Compound & Symmetry & Functional & Distance to the next conduction band [eV] \\
\hline
Ba$_{10}$Na$_{9}$Sc$_{3}$InP$_{13}$ & P$\bar{1}$, no. 2 & ML-r²SCAN+rVV10 & 0.1 \\
RbCaAlF$_{6}$ & Imma, no. 74 & ML-r²SCAN & 2.0 \\
NaAlI2 & P21/c & ML-r²SCAN+rVV10 & 0.1 \\
Ca6As3I2Br & P-3m1 & ML-r²SCAN & 0.2 \\
Rb2NaYF6 & Fm-3m & ML-r²SCAN & 1.7 \\
FrNa$_{2}$BTe$_{3}$ & Pmmn, no. 59 & ML-r²SCAN+rVV10 & 0.1 \\
RbNaGe$_{2}$Te$_{5}$ & Pmmm, no. 47 & ML-r²SCAN+rVV10 & 0.2 \\
Mg$_{4}$GeSi & P4/mmm, no. 123 & ML-r²SCAN & 0.1 \\
Sr$_{2}$CaAs$_{2}$ & P$\bar{3}$m1, no. 164 & ML-r²SCAN+rVV10 & 1.1 \\
SrNb$_{2}$O$_{6}$ & C2/m, no. 12 & ML-r²SCAN & 0.3 \\
SrTeO$_{4}$ & P2$_{1}$/m, no. 11 & ML-r²SCAN & 1.4 \\
NaTiIn$_{3}$CoAuO$_{10}$ & P2$_{1}$/m, no. 11 & ML-r²SCAN & 0.1 \\
C$_{4}$H$_{8}$MgN$_{2}$O$_{8}$Se & P$\bar{1}$, no. 2 & ML-r²SCAN+rVV10 & 0.1 \\
Ca$_{4}$BiSSb & Cmcm, no. 63 & ML-r²SCAN+rVV10 & 0.2 \\
C20H10F10 & P-1 & ML-r²SCAN & 0.4 \\
NaBaScCl$_{6}$ & P$\bar{3}$1c, no. 163 & ML-r²SCAN+rVV10 & 0.0 \\